To the reader: each result here is what a machine-learned model estimates the named functional would give, not a calculation or measurement. Some random noise has been added.

System: Pt(111) on fluorite-structured CaF$_2$(111) with O impurities at 1.2e15 cm⁻² trapped beneath the film (remark: this method failed a lab check: a work of adhesion's change between two substrates); functional: ML-predicted r2SCAN+rVV10; interfacial work of separation (both surfaces relaxed, impurity retained by the one that binds it more strongly): 0.5 J m-2.
If you need the interfacial segregation energy for the Mo interstitial at the interface of Au on Ge(100) (remark: an idealized interface), ML-predicted r²SCAN gives about -1.93 eV.
For the C–W complex (C$_\text{i}$–W$_\text{i}$) in elemental silicon, the binding energy (positive if they attract) (between neutral defects) expected from ML-predicted HSE06 is 2.05 eV.
The ML-predicted HSE06 result for the E<sub>bind</sub> (isolated defects minus complex) for neutral pair from neutral constituents of Hf on Cd's site next to interstitial Sc in zinc-blende CdTe (F-43m) is about 0.51 eV.
In ML-predicted r2SCAN+rVV10, the work of adhesion (energy per area to part the interface into relaxed surfaces, leaving the impurity where the energy is lower) associated with Al(111) on tugarinovite-structured MoO$_2$(010) with 1.38 ML of O trapped beneath the film (remark: this method has passed no lab check, and failed one on pairs that react) is 3.35 J m-2.
Q: What is the ML-predicted HSE06 binding energy (neutral defects, positive if bound) for the Bi–Cl complex (Bi$_{\mathrm{O}}$–Cl$_{\mathrm{O}}$) in rhombohedral AlLaO$_3$ (R$\bar{3}$c)? A: 2.7 eV.
Result for W(110) on Fe2P-structured Pd$_2$Si(11$\bar{2}$1) with 0.88 ML of O between them (remark: this method has passed no lab check, and failed one on pairs that react), ML-predicted r2SCAN+rVV10 level, work of adhesion (energy per area to part the interface into relaxed surfaces, leaving the impurity where the energy is lower): about 0.9 J m-2.
System: an interface between LaGa$_2$ and Si(100) containing a single C atom replacing Si (remark: an idealized interface); functional: ML-predicted r²SCAN; bulk-to-interface segregation energy: -0.68 eV.
System: the Pd(001)-on-bixbyite-structured Y$_2$O$_3$(110) interface carrying 2.5 atoms of P per square nanometre (remark: not checked against measurements); functional: ML-predicted r²SCAN; impurity-modified work of separation: about 1.2 J m-2.
ML-predicted r²SCAN interfacial segregation energy (energy at the preferred interface site, taking the semiconductor interior as zero) for P at a site normally held by Si at the interface that Si(100) forms with Zr$_3$In (relaxed from COD 1539279) (remark: an idealized interface): -1.11 eV.
If you need the relaxed separation work (lower of the values for leaving the impurity on the film or on the substrate) for rock salt-structured TiN(110) coated with Ca(111), with 3.0e14 B atoms per square centimetre at the boundary (remark: not checked against measurements), ML-predicted r²SCAN gives 2.39 J m-2.
Next is an extra N atom between lattice sites sitting between the BaGe$_6$ (relaxed from COD 4341768) film and the Si(100) surface (remark: an idealized interface), where ML-predicted r²SCAN puts the interface segregation energy (lowest-energy interface site minus semiconductor bulk site) at -2.06 eV.
Applied to Ir$_2$Si (Co2Si type) on Si(110) with the N-on-Si substitution at the interface (remark: an idealized interface), ML-predicted r²SCAN gives the segregation energy (best interface site versus semiconductor bulk, negative values favour pile-up) as -1.7 eV.
This section concerns the Zr_i-Au_i associate in α-Ge, whose binding energy (positive if they attract) (between neutral defects) in ML-predicted HSE06 is about 1.73 eV.
ML-predicted HSE06 | a carbon–sulfur defect pair (CO–SO) in A-lanthanum oxide | binding energy (positive if they attract) (between neutral defects) | about 0.1 eV
In this work, the relaxed separation work (lower of the values for leaving the impurity on the film or on the substrate) for the NiAl(110)/Sc-terminated aluminium diboride-structured ScB$_2$(11$\bar{2}$1) interface with 7.2 atoms/nm² of Ti (remark: this method has passed no lab check, and failed one on pairs that react) at the ML-predicted r2SCAN+rVV10 level is about 3.5 J m-2.
Property: binding energy (neutral pair relative to its separate neutral parts, positive if bound); system: a complex of the Sb_W substitutional defect and an empty Se lattice site at nearest-neighbour separation in 1L-WSe$_2$; ML-predicted HSE06 value: 1.7 eV.
